Estimates for ideal, clean interfaces

## TaTe<sub>2</sub> (20-1)/Pt (111) junction
surrogate r²SCAN+rVV10 results
interface separation energy: 1.6 J m-2